# Predictions of a model fitted to DFT for real and hypothetical materials

Within ML-r2SCAN+rVV10, orthorhombic SnZrGeS4 in Pnma, no. 62 is found to have a ΔHf of -0.99 eV atom⁻¹.

tetragonal Sr2RbI5 in I4cm, no. 108 was studied in ML-r2SCAN+D4, where its ΔHf equals -1.89 eV atom⁻¹.

tetragonal InRu3Y4 in P4/mmm, no. 123 was studied in ML-DFT (r2SCAN), where its ΔHf equals -0.41 eV atom⁻¹.

Within ML-DFT (r2SCAN), cubic Al2RuHf3C in Fd-3m, no. 227 is found to have a ΔHf of -0.81 eV atom⁻¹.